According to ML-DFT-r2SCAN, the Co–Ni exchange defect in thiospinel nickel cobalt sulphide (charge: 0) has an energy to exchange two nearby atoms of 0.2 eV.